Machine-learning estimates, not calculations

P-6m2 NbN(10-10) on I4/mmm Pt2Si(100)
functional: estimated r²SCAN+rVV10
work of interfacial separation: 1.85 J/m²